Estimates, from a fitted model

# ML-estimated heat of formation [eV per atom]; ML-estimated volume per atom V₀ [Å³]
NpI4: -1.12, 39.9